Crystal & Symmetry & Case & Functional & Remark & Result \\
\hline
BaAg2S2 & Pnma & - & ML-r²SCAN & - & ε$_{∞}$ (r2SCAN) 6.92 \\
LiBa$_{2}$ReN$_{4}$ & P2$_{1}$/m, #11 & K at the Ba position & ML-r2SCAN with HSE06 band edges & further charges may be stable & acceptor level (−/0) above E$_{v}$ 0.56 eV \\
tetragonal NaMgAs(001)/tetragonal SnO$_{2}$(100) heterojunction & - & - & ML-r2SCAN+rVV10 with HSE06 band edges & - & valence band offset ΔE$_{v}$ (positive if lower in the substrate) 3.37 eV \\
As$_{22}$Te$_{33}$Se$_{45}$ glass & - & - & ML-r2SCAN with HSE06's shift & a learned potential made the glass; this method failed a lab check & estimated optical gap E$_{opt}$ from Tauc extrapolation 0.95 eV \\
Y2Mo2O7 & I41/a & - & ML-r2SCAN+U and HSE06 & - & static dielectric constant κ 27.2 \\
Ca$_{5}$Ga$_{6}$ & Cmmm, #65 & - & ML-r²SCAN & - & intraband plasma frequency 3.21 eV \\
MnCuGaAl & Pmmm, #47 & - & ML-r²SCAN & - & bulk modulus 110 GPa \\
As23Se2O24F23 & P1 & - & ML-HSE06+D3 & - & estimated band gap 4.20 eV \\
titanium & P6$_{3}$/mmc, #194 & dilute solid solution of aluminum & ML-r²SCAN & - & solution energy relative to the elemental solute -1.01 eV \\
MgVP$_{2}$O$_{7}$ & P-1, #2 & - & ML-r2SCAN+U & - & bulk modulus 102 GPa \\
PbHf0.25Sn0.75O3/BaZr0.5Sn0.5O3 on PbHfO3(001) & - & - & an ML model of a dielectric-dependent hybrid with spin–orbit coupling & this method failed a lab check & conduction band offset ΔE$_{c}$ (positive if lower in the first layer) 2.06 eV \\
(001) Nb$_{3}$Te$_{2}$ surface & P2$_{1}$/m, #11 & - & ML-RPBE & - & energy of carbon adsorption with the revised Perdew–Burke–Ernzerhof (RPBE) functional 3.63 eV \\
amorphous Si78Zr22 oxynitride with 50% N & - & - & ML-r2SCAN+rVV10 & a learned potential made the glass & Young's modulus E 147 GPa \\
interface between a-Be$_{0.6}$Zn$_{0.4}$O$_{0.73}$N$_{0.18}$ and Ge & - & - & ML-r2SCAN with hybrid band edges & a learned potential made the glass; this method failed a lab check & ΔE$_{c}$ (insulator minus the semiconductor) 1.82 eV \\
body-centered cubic columbium & - & dilute solid solution of magnesium & ML-r²SCAN & - & solution energy relative to the elemental solute 0.73 eV \\
I41/a HfGeO4(001) on P63mc BeO(10-10) & - & - & ML-r2SCAN+rVV10 with HSE06 band edges & - & valence band offset ΔE$_{v}$ (positive if lower in the substrate) -0.61 eV \\